an ML model of the study of adsorption in HSE06+D4 (starting from r2SCAN's structures) predicts that a (100) slab of ordered Bi2Zr0.75Ti1.25O7 (space group #1) has a HSE06-D4 Ead of F of 0.90 eV.

ML-r2SCAN+rVV10 gives orthorhombic Sr3GeO(100) covered by cubic VH2(110) (remark: this method failed a lab check) a separation work of 1.18 J/m².

ML-r2SCAN+rVV10 with HSE06 band edges gives orthorhombic ScAlN2(100) [wurtzite (11-20)] on top of M-NdNbO4(110) (remark: 4f levels left out) a valence-band edge of ScAlN2 above that of NdNbO4 of 2.14 eV.

ML-r2SCAN+rVV10 gives the (10-11) surface of BiCO3 (space group R-3m) a VBM depth below vacuum of 5.84 eV.

ML-r2SCAN gives the Y-Co-Pt compound Y8Co3Pt2 (space group #65) an ωp of 1.97 eV.

ML-r2SCAN+U predicts that Co3Cr2Sr2RbO13 (space group #2) has a ΔHf of -1.90 eV atom⁻¹.

ML-HSE06 predicts that ordered Ba1.875Ca0.125CuO3 (space group #5) has a predicted band gap Eg of 2.76 eV.

ML-r2SCAN gives a-Zr89N11 (remark: a learned potential made the glass) an energy of formation of -0.27 eV atom⁻¹.

ML-r2SCAN with HSE06 band edges predicts that a substitutional Cl impurity at the O site in Ag2SO3 (silver(I) sulfite) (space group #14) (remark: further charges may be stable) has an E(+/0) - E_VBM of 1.62 eV.

ML-HSE06 predicts that N on O's site in C6H5K2NaO7 (space group P-1) (remark: further charges may be stable) has an E(0/-) - E_VBM of 3.69 eV.

ML-r2SCAN with HSE06 band edges predicts that a film of Rh2Ge on Si(100), with interfacial Te (remark: this method failed a lab check) has a φBn of 0.47 eV.

ML-r2SCAN gives the Y-Mg-Pt-Ni compound Y3Mg3Pt2Ni (space group #6) an ωp of 3.32 eV.

ML-r2SCAN+U gives VSnTeS3 (space group P3m1) (remark: without LO-TO splitting) a maximum zone-center phonon frequency (no LO-TO splitting) of 359 cm⁻¹.

ML-r2SCAN gives a (11-1) slab of Ni-Pd-Pt compound NiPd2Pt3 (space group #15) a work function Φ of 4.99 eV.

ML-HSE06 predicts that Al6RbGe2F27 (space group #187) has a predicted band gap Eg of 8.49 eV.

ML-r2SCAN+rVV10 with HSE06 band edges predicts that orthorhombic InGaN2(010) [wurtzite (10-10)] on top of cubic TiNiSn(110) has a valence-band edge of InGaN2 above that of TiNiSn of -1.13 eV.